YPSe₃S [P1̄], Br_{Se} defect / ML-HSE06 (remark: further charges may be stable) / transition level ε(+1/0) measured from the VBM 1.28 eV